Surrogate-model predictions

cubic TaN(100) deposited on cubic ScPdSb(100) | ML-estimated r²SCAN+rVV10 (remark: this method failed a lab check: work of separation) | work of interfacial separation: 1.71 J/m²
Tl(0001) on a La2O3(0001) substrate | ML-estimated r²SCAN+rVV10 (remark: this method failed a lab check: a work of adhesion's change between two substrates) | work of separation (WoS): 0.46 J/m²
cubic YPd3(100) deposited on α-GaGeTe(0001) | ML-estimated r²SCAN+rVV10 (remark: this method failed a lab check: work of separation) | work of interfacial separation: 1.22 J/m²
P42/mnm CoGa3(001) on P6/mmm CoSn(0001) | ML-estimated r²SCAN+rVV10 | work of interfacial separation: 3.17 J/m²
cubic RuAl(100) deposited on orthorhombic SiSe2(010) | ML-estimated r²SCAN+rVV10 (remark: this method failed a lab check: work of separation) | work of interfacial separation: 3.67 J/m²
Pm-3m ThTe(111) on R-3c Al2O3(0001) | ML-estimated r²SCAN+rVV10 (remark: this method failed a lab check: work of separation) | work of interfacial separation: 1.93 J/m²
tetragonal InGaP2(112) [zincblende (110)] deposited on cubic ZnAl2O4(110) | ML-estimated r²SCAN+rVV10 | work of interfacial separation: 1.23 J/m²
cubic YH2(111) deposited on hexagonal Ta2GaC(0001) | ML-estimated r²SCAN+rVV10 | work of interfacial separation: 2.58 J/m²
tetragonal NbP(101) deposited on TiO2(101) (I41/amd) | ML-estimated r²SCAN+rVV10 (remark: this method failed a lab check: work of separation) | work of interfacial separation: 0.99 J/m²
cementite-type Cr3C(001) deposited on tetragonal CrO2(101) | ML-estimated r²SCAN+rVV10 | work of interfacial separation: 4.14 J/m²
orthorhombic PdSi(101) deposited on cubic Li2S(111) | ML-estimated r²SCAN+rVV10 (remark: this method failed a lab check: work of separation) | work of interfacial separation: 0.6 J/m²
rhombohedral Pd20Te7(11-20) deposited on orthorhombic Ni2Ge(100) | ML-estimated r²SCAN+rVV10 | work of interfacial separation: 2.56 J/m²
cubic GaAs(111)B deposited on cubic Na2Se(111) | ML-estimated r²SCAN+rVV10 | work of interfacial separation: 0.71 J/m²
tetragonal Ni3P(101) deposited on CaCu5-type ThIr5(11-21) | ML-estimated r²SCAN+rVV10 | work of interfacial separation: 4.2 J/m²
cubic TiN(100) deposited on monoclinic Nb2Se(001) | ML-estimated r²SCAN+rVV10 | work of interfacial separation: 1.18 J/m²
Hf(0001) on TiO2(101) (anatase structure) | ML-estimated r²SCAN+rVV10 (remark: this method failed a lab check: a work of adhesion's change between two substrates) | work of separation (WoS): 2.67 J/m²